ML estimates for possibly hypothetical materials

V3Zn2BiPdO12 (space group P-1, no. 2); ML-DFT-r2SCAN; maximum phonon frequency: 943 cm⁻¹
In9Ga3Ag6Ir2 (space group P-3m1); ML-DFT-r2SCAN; total magnetic moment per atom: 0.000 μB/atom
CeAs2P3 (space group Pmm2, no. 25); ML-DFT-r2SCAN; density of states at the Fermi energy: 0.204 per eV per atom
monoclinic NbAs2(001) covered by rutile-type RuO2(110), fit 2; ML-r2SCAN+rVV10; contact potential difference Φ(RuO2) − Φ(NbAs2): 1.73 eV
helvite (Be3Mn4Si3O12S); ML-r2SCAN+U and HSE06; maximum shear piezoelectric response d_shear: 2.89 pC/N
YScFe2C2 (space group I4mm, no. 107); ML-DFT-r2SCAN; lowest plasmon energy ħω_pl: 13.7 eV
LiPdPS4 (space group I4/mcm, no. 140); ML-DFT-r2SCAN; mean polar LO phonon energy: 44.3 meV
Sr2YS3 (space group P-3m1, no. 164); ML-DFT-r2SCAN; volume per atom: 24.9 Å³ per atom
Mg5Li6Au (space group Immm); ML-DFT-r2SCAN; DOS at E_F with SOC: 0.344 per eV per atom
Rb2Ge2S5 (space group C2/c, no. 15); ML-r2SCAN+rVV10; ΔE(VB1–VB2): 0.002 eV
Mg19Pt15Au9C5 (space group P63mc, no. 186); ML-DFT-r2SCAN; wavelength of the dip in reflectivity: 529 nm
Tl(0001) coating on orthorhombic perovskite-structured LaScO3(001); ML-r2SCAN+rVV10 (remark: this method failed a lab check); work of adhesion W_ad (at most 2γ_metal): 0.60 J/m^2
Li4OI2 (space group I4/mmm, no. 139); ML-DFT-HSE06; estimated band gap including spin-orbit coupling: 5.11 eV
Ba3Ti2O7 (space group R-3, no. 148), for T = 300 K; ML-DFT-r2SCAN; median τ_ph (heat carriers): 8.7 ps
Y11Ta3O24 (space group C2221); ML-DFT-r2SCAN; intensity of the strongest IR band: 3692 km/mol
LaCoZnGe2 (space group Amm2, no. 38); ML-DFT-r2SCAN; elastic stiffness C12: 47 GPa
BaBiCuS3 (space group P21/m); ML-r2SCAN shifted to the HSE06 gap; direct absorption onset at α = 1 μm⁻¹: 2.42 eV
CsKSiSe2S (space group P4/m, no. 83); ML-r2SCAN+rVV10 shifted to the HSE06 gap; static index of refraction (electronic only): 1.98
Ba2Y4Zn4InAu13 (space group I4/mmm); ML-DFT-r2SCAN; minimum plasma frequency: 2.87 eV
Sn2Te3O8 (space group Cmcm, no. 63); ML-PBEsol+U; maximum polar-mode LO frequency ω_LO: 759 cm⁻¹
Ag4Ni4Al (space group I-4, no. 82); ML-DFT-r2SCAN; interband part of Im ε(ω) at a photon energy of 1 eV: 35.6
Mg11CdTe6Se4S2 (space group P21), Mg vacancy, in the growth that favours it most; ML-r2SCAN+rVV10 with HSE06 band edges (remark: further charges may be stable); E_form at the VBM (q = +2): 1.32 eV
Ca2Y6Sc6AsRu5 (space group I4/mmm, no. 139); ML-DFT-r2SCAN; minimum Drude plasma frequency over polarization directions: 1.77 eV
GeSe (germanium(II) selenide) (space group P4/m, no. 83); ML-r2SCAN+rVV10 shifted to the HSE06 gap; refractive index at 589 nm: 3.77